Estimates, from a fitted model

# ML-estimated Debye temperature Θ_D [K]; ML-estimated bulk modulus B [gigapascals]
CoI3 (R-3), 130 15.4
BaFe2As1.4P0.6, 330 72
SmSi2Ru3, 430 180
Ce2Co2Pb, 190 60
In3LaSb, 170 53
TiTaSc, 260 96
Dy4Pr, 160 38.1
V0.85Ta0.15 (Im-3m), 330 158
Ga0.15Fe0.85, 400 144
SnKP, 260 33.2
NdIr2SiC (Cmcm), 290 188
CaAsIr, 250 109
Sn4Ni2O, 250 98
Zn0.81Fe0.19S, 330 71
Bi5Al4Ba5, 170 32.5
Rh4CdTi, 320 204